According to ML-r2SCAN, ZrSiZnAl (F$\bar{4}$3m) has a bulk elastic modulus of 114 GPa.
According to ML-r2SCAN+rVV10, C10H2I2O2S2 (P21/c) has a valence-band hole effective mass of 3 mₑ.
At the ML-r2SCAN level, crystalline Ru3HfN4 on amorphous HfO2 with 7 O/nm² between them (remark: a learned potential made the glass; this method failed a lab check) shows an EWF of 5.3 eV.
At the ML-r2SCAN level, Sc$_{2}$MoO$_{6}$ (P321) shows an ε$_{s}$ of 42.
According to ML-r2SCAN+rVV10, the AlF$_{3}$ (01$\bar{1}$2) [R$\bar{3}$c]/Bi$_{12}$GeO$_{20}$ (100) [I23] interface, coincidence cell 2 (remark: this method failed a lab check) has a W$_{sep}$ of 0.8 J m-2.
According to ML-r2SCAN+rVV10 with HSE06 band edges, Fddd TiSi2(001) on Pbcn CaNb2O6(010) (remark: this method failed a lab check) has an n-type barrier height of 0.9 eV.
At the ML-r2SCAN+rVV10 level, Cd(0001) on NaTaO3(001) (orthorhombic perovskite structure) (remark: this method failed a lab check) shows a W$_{sep}$ of 0.5 J m-2.
According to ML-r2SCAN, glassy B$_{2}$O$_{3}$-GeO$_{2}$ (molar ratio 36.1:63.9) (remark: a learned potential made the glass) has a dielectric constant κ (static) of 4.5.
At the ML-r2SCAN level, melt-quenched amorphous Zr$_{35}$Mg$_{27}$Cu$_{20}$Ta$_{18}$ (remark: a learned potential made the glass) shows a volumetric mass density of 7.1 g/cc.
According to ML-r2SCAN, the (100) surface of Ba2ScAl3O8 (P4/mmm) has an ionisation energy of 4.9 eV.
According to an ML model of a dielectric-dependent hybrid with spin–orbit coupling, a SrSn$_{x}$Ge$_{1-x}$O$_{3}$ (x = 0.75)/CaSnO$_{3}$ heterostructure, strained to SrTiO$_{3}$ (001) (remark: this method failed a lab check) has a valence band offset of the first layer with respect to the second layer of 0.2 eV.
At the ML-r2SCAN level, ScMnGaCN (P$\bar{4}$m2) shows a predicted energy gap of 0.0 eV.
According to ML-r2SCAN, RhCuAs (P4/nmm) has a modulus of rigidity of 40 GPa.
At the ML-r2SCAN+rVV10 with HSE06 band edges level, In$_{4}$Sn$_{3}$O$_{12}$ (001) [P$\bar{1}$] on an AlGa$_{3}$N$_{4}$ (010) [Cm] [wurtzite (11-20)] substrate shows a valence band offset of the film with respect to the substrate of -1.3 eV.
According to ML-r2SCAN, the (010) facet of La$_{3}$MnBe$_{7}$ (Cmcm) has a work function of 2.6 eV.
According to ML-RPBE, the (21$\bar{3}$0) facet of InNb$_{6}$S$_{8}$ (P$\bar{6}$) has an oxygen adsorption energy calculated with the RPBE functional of -1.8 eV.
At the ML model of the study of a defect (r2SCAN, against HSE06's band edges) level, C on O's site in HfO2 (P21/c) (remark: further charges may be stable) shows a ΔE$_{f}$ of the defect at midgap under optimal growth conditions for its formation of 4.0 eV.
According to ML-HSE06, F on the S site in AuAsS (Pca2$_{1}$) (remark: further charges may be stable) has a (+1/0) CTL above the VBM of 0.4 eV.
At the ML-r2SCAN level, the (010) surface of Sr2Cu2O5 (Pbam) shows a work function of 5.6 eV.
At the ML-r2SCAN level, RbNiMoO$_{4}$F (C2/c) shows an electron band mass of 9 mₑ.
According to ML-r2SCAN, Li2Y2B2TeO10 (P21/c) (remark: without LO-TO splitting) has an ω$_{max}$(Γ) of 1388 cm-1.
At the ML-r2SCAN level, the (010) facet of K$_{2}$Th$_{4}$Be$_{3}$O$_{10}$ (P$\bar{1}$) (from the bulk band edges) shows an ionisation energy of 2.1 eV.
At the ML-r2SCAN+rVV10, without spin-orbit coupling, averaged at 300 K, over all directions level, K6Ge6Te10Se5 (P-3m1) shows an average hole effective mass of 1.1 mₑ.
At the ML model of an optimally tuned hybrid with spin-orbit coupling level, Mg2HgCdTe4 (I-42m) shows a predicted energy gap of 2.1 eV.